ML estimates for possibly hypothetical materials (not calculations)

ML-HSE06 predicts that the (100) scheelite-type lithium samarium double molybdate surface (I-4) (from the bulk band edges) (remark: 4f levels left out) has an ionization energy of 8.88 eV.